Neural-network predictions for real and hypothetical materials (not first-principles results):

We ran ML-r2SCAN+rVV10 with HSE06 band edges on Ag$_2$GeS$_3$(100) [Cmc2$_1$] with a silver(111) [Fm$\bar{3}$m] overlayer (remark: this method failed a lab check) and found that its electron barrier is 0.3 eV.
When CsNdS$_2$(0001) [R$\bar{3}$m] with a copper(111) [Fm$\bar{3}$m] overlayer is calculated with ML-r2SCAN+rVV10 with HSE06 band edges (remark: this method failed a lab check; 4f levels left out), the electron barrier is 2.7 eV.
We ran ML-r2SCAN+rVV10 with HSE06 band edges on zinc antimonate (100) [P4$_2$/mnm] with a nickel arsenide (10$\bar{1}$0) [P6$_3$/mmc] overlayer (remark: this method failed a lab check) and found that its electron barrier is -0.2 eV.
When potassium tantalate (110) [Pm$\bar{3}$m] with a HfIr$_3$(100) [Pm$\bar{3}$m] overlayer, fit 2 is calculated with ML-r2SCAN+rVV10 with HSE06 band edges (remark: this method failed a lab check), the electron barrier is -0.1 eV.
We ran ML-r2SCAN+rVV10 with HSE06 band edges on hexaindium heptasulfide (001) [P2$_1$/m] with a LiPd(0001) [P$\bar{6}$m2] overlayer (remark: this method failed a lab check) and found that its electron barrier is 0.0 eV.
When Ba$_5$Sb$_4$(201) [Cmce] with a vanadium(100) [Im$\bar{3}$m] overlayer, fit 2 is calculated with ML-r2SCAN+rVV10 with HSE06 band edges (remark: this method failed a lab check), the electron barrier is 0.2 eV.
When lead metaantimonate (10$\bar{1}$1) [P$\bar{3}$1m] with a thorium monophosphide (100) [Fm$\bar{3}$m] overlayer is calculated with ML-r2SCAN+rVV10 with HSE06 band edges (remark: this method failed a lab check), the electron barrier is 0.3 eV.
We ran ML-r2SCAN+rVV10 with HSE06 band edges on BaSiN$_2$(010) [Cmce] with a chromium tetraboride (101) [Pnnm] overlayer (remark: this method failed a lab check) and found that its electron barrier is 3.7 eV.
We ran ML-r2SCAN+rVV10 with HSE06 band edges on P6/mmm TaB2(10-12) on R-3m Bi4Te3(01-15) (remark: this method failed a lab check) and found that its electron barrier is 0.0 eV.
We ran ML-r2SCAN+rVV10 with HSE06 band edges on palladium diselenide (001) [Pbca] with an YPd$_3$(110) [Pm$\bar{3}$m] overlayer (remark: this method failed a lab check) and found that its electron barrier is 0.3 eV.
When strontium titanate (100) [Pm$\bar{3}$m] with a palladium diantimonide (100) [Pa$\bar{3}$] overlayer is calculated with ML-r2SCAN+rVV10 with HSE06 band edges (remark: this method failed a lab check), the electron barrier is 0.6 eV.
We ran ML-r2SCAN+rVV10 with HSE06 band edges on TaVO$_5$(100) [Pnma] with a ZrIr$_3$(111) [Pm$\bar{3}$m] overlayer, fit 2 (remark: this method failed a lab check) and found that its electron barrier is 0.1 eV.
We ran ML-r2SCAN+rVV10 with HSE06 band edges on barium zirconate (100) [Pm$\bar{3}$m] with a Nb$_5$Se$_4$(100) [I4/m] overlayer (remark: this method failed a lab check) and found that its electron barrier is 1.8 eV.
When germanium dioxide (100) [P4$_2$/mnm] with a ScPt$_3$(100) [Pm$\bar{3}$m] overlayer is calculated with ML-r2SCAN+rVV10 with HSE06 band edges (remark: this method failed a lab check), the electron barrier is 0.2 eV.
We ran ML-r2SCAN+rVV10 with HSE06 band edges on yttrium nitride (100) [Fm$\bar{3}$m] with a NbPd$_3$(001) [I4/mmm] overlayer (remark: this method failed a lab check) and found that its electron barrier is -0.2 eV.
We ran ML-r2SCAN+rVV10 with HSE06 band edges on KHgF$_3$(110) [Pm$\bar{3}$m] with a Ti$_2$AlC(0001) [P6$_3$/mmc] overlayer (remark: this method failed a lab check) and found that its electron barrier is 0.0 eV.
When copper tantalum sulfide (100) [P$\bar{4}$3m] with a Ta$_4$AlC$_3$(0001) [P6$_3$/mmc] overlayer is calculated with ML-r2SCAN+rVV10 with HSE06 band edges (remark: this method failed a lab check), the electron barrier is 1.2 eV.
When germanium monosulfide (100) [Pnma] with a Pd$_{13}$Te$_3$(100) [Fd$\bar{3}$m] overlayer is calculated with ML-r2SCAN+rVV10 with HSE06 band edges (remark: this method failed a lab check), the electron barrier is 0.9 eV.
We ran ML-r2SCAN+rVV10 with HSE06 band edges on Ag(111)/RbLaS2(10-14), lattice match 2 (remark: this method failed a lab check) and found that its electron barrier is 1.0 eV.
We ran ML-r2SCAN+rVV10 with HSE06 band edges on zinc fluoride (100) [P4$_2$/mnm] with a Ta$_2$Ni(110) [I4/mcm] overlayer (remark: this method failed a lab check) and found that its electron barrier is 1.0 eV.
When bismuth trifluoride (010) [Pnma] with a Ti$_5$Se$_4$(110) [I4/m] overlayer is calculated with ML-r2SCAN+rVV10 with HSE06 band edges (remark: this method failed a lab check), the electron barrier is 0.9 eV.
When praseodymium oxysulfide (01$\bar{1}$1) [P$\bar{3}$m1] with a diplatinum silicide (112) [I4/mmm] overlayer is calculated with ML-r2SCAN+rVV10 with HSE06 band edges (remark: this method failed a lab check; 4f levels left out), the electron barrier is 1.7 eV.
When praseodymium oxysulfide (0001) [P$\bar{3}$m1] with a trinickel phosphide (110) [I$\bar{4}$] overlayer is calculated with ML-r2SCAN+rVV10 with HSE06 band edges (remark: this method failed a lab check; 4f levels left out), the electron barrier is 1.6 eV.
We ran ML-r2SCAN+rVV10 with HSE06 band edges on silica(10$\bar{1}$1) [P3$_2$21] with a nickel arsenide (10$\bar{1}$0) [P6$_3$/mmc] overlayer, fit 2 (remark: this method failed a lab check) and found that its electron barrier is 3.8 eV.
We ran ML-r2SCAN+rVV10 with HSE06 band edges on scandium vanadate (110) [I4$_1$/amd] with a zirconium ditelluride (0001) [P$\bar{3}$m1] overlayer (remark: this method failed a lab check) and found that its electron barrier is 0.6 eV.
When Ba$_2$ZnBi$_2$(110) [Ibam] with a FeAl$_3$Si$_2$(100) [Pbcn] overlayer is calculated with ML-r2SCAN+rVV10 with HSE06 band edges (remark: this method failed a lab check), the electron barrier is 0.1 eV.
We ran ML-r2SCAN+rVV10 with HSE06 band edges on Pm-3m ScPt3(100) on R-3m Ba3As2O8(01-12) (remark: this method failed a lab check) and found that its electron barrier is 2.0 eV.
When I-4 Ni3P(110) on Fm-3m CdO(100) is calculated with ML-r2SCAN+rVV10 with HSE06 band edges (remark: this method failed a lab check), the electron barrier is -0.9 eV.
We ran ML-r2SCAN+rVV10 with HSE06 band edges on lead fluoride (111) [Fm$\bar{3}$m] with an YNi$_2$(111) [Fd$\bar{3}$m] overlayer (remark: this method failed a lab check) and found that its electron barrier is 1.5 eV.
When aluminum arsenide (110) [F$\bar{4}$3m] with a ScPt$_3$(100) [Pm$\bar{3}$m] overlayer is calculated with ML-r2SCAN+rVV10 with HSE06 band edges (remark: this method failed a lab check), the electron barrier is 0.9 eV.
We ran ML-r2SCAN+rVV10 with HSE06 band edges on P4/mmm TiAl(110) on Pm-3m SrTiO3(100) (remark: this method failed a lab check) and found that its electron barrier is 0.2 eV.
When zirconia(101) [P4$_2$/nmc] with a Ti$_3$O(0001) [P$\bar{3}$1c] overlayer is calculated with ML-r2SCAN+rVV10 with HSE06 band edges (remark: this method failed a lab check), the electron barrier is 1.0 eV.